Approximate values: calculated results with some random noise added.

Going by approximate HSE06, the E$_{bind}$ for neutral pair from neutral constituents (isolated defects minus complex) for the fluorine–fluorine complex (F$_{\mathrm{O}}$–F$_{\mathrm{O}}$) in rutile TiO$_2$ (P4$_2$/mnm, tetragonal) (remark: sensitive to the host's soft mode) should be about -0.16 eV.
According to approximate HSE06, the E$_{bind}$ for neutral pair from neutral constituents (isolated defects minus complex) for an antimony-vacancy complex (Sb$_{\mathrm{Ge}}$–V$_{\mathrm{Ge}}$) in Ge equals about 2.0 eV.
The table lists the approximate HSE06 E$_{bind}$ for neutral pair from neutral constituents (isolated defects minus complex) for the aluminum–germanium complex (Al$_{\mathrm{La}}$–Ge$_{\mathrm{La}}$) in A-type La$_2$O$_3$ as about -0.1 eV.
With the approximate HSE06 functional, the E$_{bind}$ for neutral pair from neutral constituents (isolated defects minus complex) for interstitial N next to interstitial O in diamond cubic Si (Fd-3m) works out to 1.65 eV.
Q: What is the approximate HSE06 E$_{bind}$ for neutral pair from neutral constituents (isolated defects minus complex) for Al on Ga's site next to Ca on Ga's site in β-Ga2O3 (C2/m)? A: about -0.05 eV.
Applied to the beryllium–vacancy complex (Be$_{\mathrm{Ga}}$–V$_{\mathrm{O}}$) in beta-Ga$_2$O$_3$ (C2/m, monoclinic), approximate HSE06 gives the E$_{bind}$ for neutral pair from neutral constituents (isolated defects minus complex) as about 1.8 eV.
This section concerns the phosphorus–oxygen complex (P$_{\mathrm{Si}}$–O$_{\mathrm{i}}$) in Si, whose E$_{bind}$ for neutral pair from neutral constituents (isolated defects minus complex) in approximate HSE06 is 0.5 eV.
For the E$_{bind}$ for neutral pair from neutral constituents (isolated defects minus complex) for the calcium–hafnium complex (Ca$_{\mathrm{Zr}}$–Hf$_{\mathrm{Zr}}$) in monoclinic ZrO$_2$ (remark: the host may rearrange around Ca_Zr–Hf_Zr(0); the host may rearrange around Ca_Zr(0)), the approximate HSE06 value is about 0.0 eV.
The table lists the approximate HSE06 E$_{bind}$ for neutral pair from neutral constituents (isolated defects minus complex) for the zinc–hydrogen complex (Zn$_{\mathrm{In}}$–H$_{\mathrm{i}}$) in bixbyite In$_2$O$_3$ (Ia$\bar{3}$, cubic) as about 2.21 eV.
Using approximate HSE06, we find that the E$_{bind}$ for neutral pair from neutral constituents (isolated defects minus complex) for F on O's site next to N on O's site in monoclinic HfO2 (P21/c) is 4.1 eV.
The predicted E$_{bind}$ for neutral pair from neutral constituents (isolated defects minus complex) for the chlorine–magnesium complex (Cl$_{\mathrm{C}}$–Mg$_{\mathrm{Si}}$) in 4H-SiC, using approximate HSE06, is 5.59 eV.
Method: approximate HSE06; property: E$_{bind}$ for neutral pair from neutral constituents (isolated defects minus complex); structure: S on P's site next to Se on P's site in zinc-blende InP (F-43m); value: about 0.02 eV.
The approximate HSE06 E$_{bind}$ for neutral pair from neutral constituents (isolated defects minus complex) for the lutetium–lithium complex (Lu$_{\mathrm{Hf}}$–Li$_{\mathrm{i}}$) in monoclinic HfO$_2$ (P2$_1$/c, monoclinic) is 5.07 eV.
Note that the approximate HSE06 E$_{bind}$ for neutral pair from neutral constituents (isolated defects minus complex) for the sulfur–sulfur complex (S$_{\mathrm{C}}$–S$_{\mathrm{C}}$) in cubic diamond (C) is 1.76 eV.
